At the ML-DFT (r2SCAN) level, Ir<sub>16</sub>Ba<sub>3</sub>O<sub>32</sub> [P-1] shows a μ<sub>0M</sub> of 0.017 T.
At the ML-r2SCAN+U and HSE06 level, TaP<sub>2</sub>O<sub>6</sub> [C2/c] shows a refractive index (RI) of 1.78.
According to ML-r2SCAN shifted to the HSE06 gap, GaAsOSe<sub>3</sub> [P1] has an Abbe number V<sub>d</sub> of 7.8.
According to ML-DFT (r2SCAN), TaNb6Ir [P4/nmm] has an interband imaginary permittivity ε″ at 0.75 eV of 69.
According to ML-DFT (r2SCAN), cadmium pyroniobate [Fd-3m] has a splitting of the top two valence bands of 0.000 eV.
According to ML-r2SCAN+U, W<sub>3</sub>Ac<sub>2</sub>O<sub>12</sub> [C2/c] has a Young's modulus E of 70 GPa.
According to ML-r2SCAN+U, BaZnNi(NO4)2 [P-1] (at 300 K) has a coherence contribution to lattice thermal conductivity in percent of 17.3.
According to ML-hybrid DFT (HSE06), a PuPaAc<sub>2</sub>N<sub>6</sub>(100) slab [P2<sub>1</sub>/c] (from the bulk band edges) has an electron affinity χ of 2.36 eV.